{"compound": "PdAl", "space_group": "Pm-3m", "system": "Al/Pd site exchange, charge: 0", "method": "ML-r2SCAN meta-GGA", "energy to exchange two nearby atoms [eV]": 2.11}
{"compound": "Mn in Pd at 900 K", "method": "ML-r2SCAN meta-GGA", "free energy of segregation to grain boundaries [eV]": -0.01}
{"compound": "ZnCd3Se4", "space_group": "P-43m", "system": "In(Cd), Δμ at the growth limit of lowest defect ΔHf", "method": "ML-r2SCAN with HSE06 band edges", "remark": "further charges may be stable", "formation energy with Fermi level in mid gap [eV]": -0.47}
{"compound": "SrLiF5", "space_group": "C2/m", "method": "ML-r2SCAN and HSE06", "electronic permittivity": 2.42}
{"compound": "Ni6PtO8(111) surface", "space_group": "Fm-3m", "system": "from the bulk band edges", "method": "ML-r2SCAN meta-GGA", "ionization potential [eV]": 5.10}
{"compound": "Rb3Cs3CaBr8", "space_group": "R-3m", "method": "ML-r2SCAN+rVV10", "mean electron mass [electron masses]": 0.42}
{"compound": "δ-Ni2Si (001) deposited on zircon-type YVO4 (110)", "method": "ML-r2SCAN+rVV10 with HSE06 band edges", "remark": "this method failed a lab check", "electron barrier [eV]": 0.38}
{"compound": "Ba2Si3O8", "space_group": "P2_1", "system": "As(O), Δμ at the growth limit of lowest defect ΔHf", "method": "ML-r2SCAN with HSE06 band edges", "remark": "further charges may be stable", "formation energy with Fermi level in mid gap [eV]": 2.68}